Q: What does ML-r²SCAN+rVV10 give for amorphous Al24Sb13Te63 (remark: a learned potential made the glass)?
A: The Young's modulus is 23.4 GPa.